ML-r2SCAN shifted to the HSE06 gap + spin-orbit coupling gives Fr2KAlZnF8 (space group Fm-3m) an ideal solar cell efficiency η (thickness L = 0.5 μm, direct absorption) of 0.1 %.
ML-r2SCAN shifted to the HSE06 gap predicts that K3Mn2SnF9 (space group P-3m1) has an ideal solar cell efficiency η (thickness L = 0.5 μm, direct absorption) of 0.0 %.
ML-r2SCAN shifted to the HSE06 gap gives CdMgO2 (space group P21/m) an ideal solar cell efficiency η (thickness L = 0.5 μm, direct absorption) of 5.1 %.
ML-r2SCAN shifted to the HSE06 gap predicts that SrY2S4 (space group Fd-3m) has an ideal solar cell efficiency η (thickness L = 0.5 μm, direct absorption) of 0.4 %.